{"formula": "Sn₁₄H₁₂CoCl₂O₁₀", "sg": "P-1", "xc": "ML-HSE06 hybrid DFT", "predicted band gap [eV]": 2.36}
{"formula": "NaHoTeS", "sg": "Cmc21", "xc": "ML-HSE06 hybrid DFT", "remark": "4f levels left out", "predicted band gap [eV]": 2.14}
{"formula": "YBO₃", "sg": "Pnma", "xc": "ML-HSE06 hybrid DFT", "predicted band gap [eV]": 6.77}
{"formula": "Be₂ScNS₂", "sg": "P3m1", "xc": "ML-HSE06 hybrid DFT", "predicted band gap [eV]": 2.32}
{"formula": "Sn₁₆Zn₇Mg₈GeSb₃₂", "sg": "P-4", "xc": "ML-HSEsol", "predicted band gap [eV]": 0.23}
{"formula": "PdNbTa₆S", "sg": "P4/nmm", "xc": "ML-HSE06 hybrid DFT", "predicted band gap [eV]": 0.00}
{"formula": "URb₃Cl₇", "sg": "Cm", "xc": "ML-HSE06 hybrid DFT", "predicted band gap [eV]": 3.26}
{"formula": "KCaLaCl6", "sg": "P-31c", "xc": "ML-HSE06 hybrid DFT", "predicted band gap [eV]": 6.73}
{"formula": "Mg5OS4", "sg": "P1", "xc": "ML-HSE06 hybrid DFT", "predicted band gap [eV]": 4.06}
{"formula": "Nb₃TeI₇", "sg": "P6₃mc", "xc": "ML-HSE06 hybrid DFT", "predicted band gap [eV]": 1.25}
{"formula": "Hg4CaTe5", "sg": "I-4", "xc": "ML-G0W0 with spin-orbit coupling", "predicted band gap [eV]": 0.57}
{"formula": "Ga3SiSb2S10", "sg": "C2/m", "xc": "ML-DD-r2SCANH with spin-orbit coupling", "predicted band gap [eV]": 2.09}
{"formula": "HgTlCl₃", "sg": "P2₁", "xc": "ML-HSE06 hybrid DFT", "predicted band gap [eV]": 3.52}
{"formula": "AuBr2N3", "sg": "Pa-3", "xc": "ML-HSE06 hybrid DFT", "predicted band gap [eV]": 2.49}
{"formula": "VNb₃TlBr₁₁", "sg": "Pnma", "xc": "ML-HSE06 hybrid DFT", "predicted band gap [eV]": 1.41}
{"formula": "Y2InSbO7", "sg": "Imma", "xc": "ML-HSE06 hybrid DFT", "predicted band gap [eV]": 4.00}
{"formula": "CrZn₂MgN₄", "sg": "Ibca", "xc": "ML-HSE06 hybrid DFT", "predicted band gap [eV]": 1.92}
{"formula": "C₁₂H₁₆Br₂O₄S₂", "sg": "P2₁", "xc": "ML-HSE06 hybrid DFT", "predicted band gap [eV]": 4.77}
{"formula": "P₁₂SO₂₄", "sg": "P-1", "xc": "ML-HSE06 hybrid DFT", "predicted band gap [eV]": 5.05}
{"formula": "Ca₄Na₄Sb₄Te₉O₃", "sg": "Imm2", "xc": "ML-HSE06 hybrid DFT", "predicted band gap [eV]": 0.53}
{"formula": "ScGdNaKS₄", "sg": "P2₁/c", "xc": "ML-HSE06 hybrid DFT", "predicted band gap [eV]": 2.94}
{"formula": "AlHgAg₂F₇", "sg": "Imma", "xc": "ML-HSE06 hybrid DFT", "predicted band gap [eV]": 2.70}
{"formula": "IrVLuNdO₈", "sg": "P1", "xc": "ML-HSE06 hybrid DFT", "remark": "4f levels left out", "predicted band gap [eV]": 1.68}
{"formula": "GaCu₂SbS₄", "sg": "Pmn2₁", "xc": "ML-HSE06 hybrid DFT", "predicted band gap [eV]": 1.58}